Machine-learning estimates, not calculations

baddeleyite-type hafnium oxide, vanadium at an interstitial site next to an Y substitutional on Hf
functional: ML-predicted HSE
association energy for Y_{Hf}^- + vanadium_{i}^3+ -> (Y_{Hf}–vanadium_{i})^2+ (energy cost of separating the pair): 0.92 eV